Estimated by a model fitted to DFT

Compound	Functional	Remark	Result
Fd-3m HfMo2(110)/P4/mmm TaRu(101) interface	ML-predicted r2SCAN+rVV10	-	work of separation (WoS) 5.01 J/m2
Fd-3m MgSc2S4(110) on P21/m HfSe3(001)	ML-predicted r2SCAN+rVV10	-	work of separation (WoS) 0.25 J/m2
P4/mmm TiAl(110)/I-42d ZnSnAs2(110) interface	ML-predicted r2SCAN+rVV10	this method failed a lab check: work of separation	work of separation (WoS) 1.96 J/m2
Pnnm Zr2Se(100)/P6_3/mcm Ti5Si3(10-11) interface	ML-predicted r2SCAN+rVV10	-	work of separation (WoS) 2.43 J/m2
Pm-3m HoMg(100) on Fm-3m Pd(111)	ML-predicted r2SCAN+rVV10	-	work of separation (WoS) 4.3 J/m2
Fm-3m Pt(111)/P4/nmm LaCuOSe(100) interface	ML-predicted r2SCAN+rVV10	this method failed a lab check: work of separation	work of separation (WoS) 1.64 J/m2
Tl(0001) on an anatase-type TiO2(001) substrate	ML-predicted r2SCAN+rVV10	this method failed a lab check: a work of adhesion's change between two substrates	interfacial cleavage energy 0.53 J/m2
Fm-3m ThN(100)/Fm-3m Pt(111) interface	ML-predicted r2SCAN+rVV10	-	work of separation (WoS) 4.13 J/m2
P4/mmm NbIr(110)/Pm-3m RuAl(110) interface	ML-predicted r2SCAN+rVV10	-	work of separation (WoS) 5.37 J/m2
Pm-3m TiIr3(110)/Cc Cu2SiSe3(010) interface	ML-predicted r2SCAN+rVV10	this method failed a lab check: work of separation	work of separation (WoS) 3.15 J/m2
F-43m ZnS(110)/R3m GeTe(11-20) interface	ML-predicted r2SCAN+rVV10	-	work of separation (WoS) 0.28 J/m2
Fm-3m Cu(100) on Pmn21 Cu2ZnSiS4(010)	ML-predicted r2SCAN+rVV10	this method failed a lab check: work of separation	work of separation (WoS) 1.14 J/m2